Machine-learning estimates, not calculations

* P63/mmc Ti2GaC(0001) on R-3m NaScO2(0001): ML-predicted r2SCAN+rVV10 (remark: this method failed a lab check: work of separation) work of separation 0.73 J m⁻²
* 413 MAX phase AlTi4N3(0001) on cubic Nb3Pt(100): ML-predicted r2SCAN+rVV10 work of separation 5.01 J m⁻²
* tetragonal Nb4N5(001) on tetragonal HfH2(112): ML-predicted r2SCAN+rVV10 work of separation 2.84 J m⁻²
* hexagonal NbSi2(10-10) on orthorhombic KO(110): ML-predicted r2SCAN+rVV10 (remark: this method failed a lab check: work of separation) work of separation 1.87 J m⁻²
* orthorhombic CaAg(010) on hexagonal Be(0001): ML-predicted r2SCAN+rVV10 work of separation 1.89 J m⁻²
* rhombohedral SnSb2Te4(0001) on orthorhombic Ag3PSe4(110): ML-predicted r2SCAN+rVV10 work of separation 0.24 J m⁻²
* rutile-type RuO2(110) on monoclinic Sc2Si2O7(010): ML-predicted r2SCAN+rVV10 (remark: this method failed a lab check: work of separation) work of separation 0.96 J m⁻²
* tetragonal TaO2(101) on cubic Ca(111): ML-predicted r2SCAN+rVV10 work of separation 1.7 J m⁻²